Estimates, from a fitted model

Columns: ML-estimated longitudinal sound velocity [km/s]; ML-estimated formation enthalpy per atom [eV/atom]; ML-estimated Young's modulus [GPa]
Zr3GeC2 [No. 194] | 6.9, -1.02, 281
Mg1.97Cd0.03Si0.44Sn0.55Bi0.01 | 5.7, -0.24, 86
Ba0.88Sr0.12Co1.9As2 | 4.31, -0.64, 104
Ba2LiIO6 | 4.88, -2.12, 117
Yb3Fe2Te2Cl23 | 2.78, -1.43, 18.2
Pd3S | 4.40, -0.22, 104
Nb8B11 [No. 44] | 8.7, -0.80, 506
K8Zn12.53Cu5.47Sb28 | 3.39, -0.24, 46.7
Mg0.7Al0.3 | 6.1, -0.04, 62
Ge2Te3 | 2.57, -0.12, 28.3
LaCo2BiAu2 | 3.44, -0.33, 93
beryllium arsenide | 6.3, -0.28, 130
Mn1.071Ag0.02Zn0.009Te0.9S0.1 | 3.58, -0.54, 48.6
Ni4Sb10.95Sn1.05 | 4.25, -0.19, 109
Mn1.071Cu0.02Hg0.0009Zn0.0081Te | 3.58, -0.53, 49.3
Ba0.92Ni4Sb4.5Sn7.5 | 4.20, -0.33, 108
Ti5Te8 | 3.65, -0.85, 75
Al2Zn3Ru3O12 | 6.9, -1.93, 198
AlHSe2 [No. 31] | 3.58, -0.66, 35.5
Rb0.8Cs0.2I | 2.24, -1.73, 14.1
Cu2.9Ag0.1SbSe4 | 3.92, -0.22, 57
KSiPO5 | 6.8, -2.82, 117
CdI1.5Br0.5 [No. 186] | 2.33, -0.80, 23.0
Sr2GeSe2S2 | 3.81, -1.58, 49.2